We used a machine-learned model to estimate what the named method would give for every value below; these are not calculations or measurements. Some random noise has been added.

System: the first-neighbour pair formed by substitutional Sn on the Mo site and substitutional Ru on the Mo site in MoS2 (P63/mmc) (remark: all defects neutral); functional: estimated HSE06; defect-defect binding energy: about 0.8 eV.
For reference, the estimated r2SCAN bulk-to-interface transfer energy (dopant energy at the best interface site minus that in the semiconductor) for the In-on-Si substitution at the junction of TiPt3 (relaxed from COD 1539263) and Si(001) (remark: an idealized interface) is -0.9 eV.
For the nearest-neighbour configuration of the Pt_i defect and one Mo atom in an interstitial position in AlN (P63mc), the neutral-pair binding energy expected from estimated HSE06 is 2.4 eV.
The energy of segregation (dopant at the optimal interface site minus dopant in the semiconductor) for an extra Nb atom between lattice sites at the boundary between Ge(110) and a film of HfGe (remark: an idealized interface), according to estimated r2SCAN, is -3.1 eV.
Q: What is the estimated r2SCAN interfacial dopant segregation energy for interstitial Ru at the buried interface of Ti2In5 (relaxed from COD 7222709)-covered Si(111) (remark: an idealized interface)? A: about -2.1 eV.
Density functional theory with estimated r2SCAN puts the relaxed work of separation for the TiN(001)/ZnTiO3(10-14) (ilmenite structure) interface with F impurities at 4.4e14 cm⁻² (remark: not checked against measurements) at 0.7 J/m².
Note on the 1NN complex of an extra Au atom between lattice sites with Al substituting for Hf in Hf0.5Zr0.5O2 in hafnia's polar orthorhombic form, with Hf and Zr in alternate (001) planes: binding energy (neutral pair relative to its separate neutral parts, positive if bound) with estimated HSE06 is 2.6 eV.
Checked the estimated HSE06 binding energy for the Mo_Ga substitutional defect and substitutional Au on the Ga site side by side in GaAs (remark: all defects neutral) and got 0.7 eV.
Question: For Ni at an interstitial site at the Si(001) face beneath a layer of amorphous Ta0.7La0.3O2.2 (remark: an idealized interface; a learned potential made the glass), what is the segregation energy (negative when the best interface site is more stable than a site inside the semiconductor) in estimated r2SCAN? Answer: about 0.0 eV.
Based on estimated HSE06, the binding energy (separated minus paired, all defects neutral) for SiGe containing the Fe-on-Si substitution and F substituting for Ge as nearest neighbours is estimated at 2.1 eV.
The estimated HSE06 prediction for the pairing energy (isolated neutral defects minus neutral pair, positive if bound) of the Au-on-Hf substitution adjacent to Al at a site normally held by Hf in HfO2 (P21/c) is 0.9 eV.
What does estimated r2SCAN+rVV10 give for the work of separation of the W(110)/HfN(110) (rock salt structure) stack with H at 12.7 atoms per nm² between the layers (remark: this method has passed no lab check, and failed one on pairs that react)? about 2.93 J/m².
Going by estimated HSE06, the pair binding energy (energy of the isolated neutral defects minus that of the neutral pair) for the Ni interstitial directly beside Te substituting for O in BeO (P63mc) should be 1.3 eV.
